{"formula": "Ni(111)/LiGaO2(010)", "xc": "ML-r²SCAN+rVV10 with HSE06 band edges", "φ_Bn [eV]": 1.68}
{"formula": "V(110)/Na2O(110)", "xc": "ML-r²SCAN+rVV10 with HSE06 band edges", "φ_Bn [eV]": -0.08}
{"formula": "Sn(100)/ZrSiO4(101)", "xc": "ML-r²SCAN+rVV10 with HSE06 band edges", "φ_Bn [eV]": 2.75}
{"formula": "Ag(111)/Mg2SiO4(100)", "xc": "ML-r²SCAN+rVV10 with HSE06 band edges", "φ_Bn [eV]": 3.73}
{"formula": "Au(111)/CaSnO3(001)", "xc": "ML-r²SCAN+rVV10 with HSE06 band edges", "φ_Bn [eV]": 1.32}
{"formula": "Ni(111)/LaGaO3(010)", "xc": "ML-r²SCAN+rVV10 with HSE06 band edges", "φ_Bn [eV]": 2.88}
{"formula": "Pt3Sn(111)/β-silicon nitride-structured Si3N4(0001)", "xc": "ML-r²SCAN+rVV10 with HSE06 band edges", "φ_Bn [eV]": 4.29}
{"formula": "Pb(111)/MoO3(100)", "xc": "ML-r²SCAN+rVV10 with HSE06 band edges", "φ_Bn [eV]": 0.42}
{"formula": "Sn(100)/Y2O3(110)", "xc": "ML-r²SCAN+rVV10 with HSE06 band edges", "φ_Bn [eV]": 2.09}
{"formula": "CoAl(110)/Li3PO4(010)", "xc": "ML-r²SCAN+rVV10 with HSE06 band edges", "φ_Bn [eV]": 4.24}
{"formula": "W(110) on SnO2(110) (rutile structure)", "xc": "ML-r²SCAN+rVV10 with HSE06 band edges", "φ_Bn [eV]": -0.35}
{"formula": "TiAl(101)/CuAlO2(01−12)", "xc": "ML-r²SCAN+rVV10 with HSE06 band edges", "φ_Bn [eV]": 1.68}